Machine-learning estimates, not calculations

Pm-3n Mo3Ga(111) on Fm-3m Li2Te(111) | ML-predicted r2SCAN+rVV10 (remark: this method failed a lab check: work of separation) | work of separation 1.4 J/m²
RuAl (110) deposited on TiO2 (110) (brookite type) | ML-predicted r2SCAN+rVV10 (remark: this method failed a lab check: a work of adhesion's change between two substrates) | work of separation 1.3 J/m²
trigonal Co2AlSi2 (01-11)/scheelite CaWO4 (001) | ML-predicted r2SCAN+rVV10 (remark: this method failed a lab check: work of separation) | work of separation 0.9 J/m²
tetragonal ZrH2 (101)/ferroelectric orthorhombic ZrO2 (100) | ML-predicted r2SCAN+rVV10 (remark: this method failed a lab check: work of separation) | work of separation 1.6 J/m²
cubic AgBr (100)/tetragonal Th2N2Te (101) | ML-predicted r2SCAN+rVV10 | work of separation 1.1 J/m²
hexagonal MoN (11-20)/PbFCl-type LaSF (001) | ML-predicted r2SCAN+rVV10 (remark: this method failed a lab check: work of separation) | work of separation 1.3 J/m²
Fm-3m Au(110) on Im-3m Ra(110) | ML-predicted r2SCAN+rVV10 | work of separation 2.4 J/m²
monoclinic Cu2SiS3 (010)/orthorhombic antiperovskite Sr3SiO (100) | ML-predicted r2SCAN+rVV10 | work of separation 1.8 J/m²
Fm-3m YP(100) on Pm-3m HfIr3(111) | ML-predicted r2SCAN+rVV10 | work of separation 2.8 J/m²
Al3Sc (111) deposited on Si-terminated X1 oxyorthosilicate-type La2SiO5 (010) | ML-predicted r2SCAN+rVV10 (remark: this method failed a lab check: a work of adhesion's change between two substrates) | work of separation 1 J/m²
tetragonal Ta2Si (101)/fcc Co (111) | ML-predicted r2SCAN+rVV10 | work of separation 4.1 J/m²
rhombohedral Ni3Se2 (11-20)/tetragonal Cu2HgSiTe4 (110) | ML-predicted r2SCAN+rVV10 (remark: this method failed a lab check: work of separation) | work of separation 1.3 J/m²